Estimates from a network trained on simulations for materials that may not exist:

* P63/mmc GaS(0001) on P21/c Pb2O3(10-2): ML-r²SCAN+rVV10 with HSE06 band edges valence band offset ΔE_v (positive if lower in Pb2O3) 0.22 eV
* cubic ScN (100)/orthorhombic MgB7 (011): ML-r²SCAN+rVV10 with HSE06 band edges valence band offset ΔE_v (positive if lower in MgB7) 0.05 eV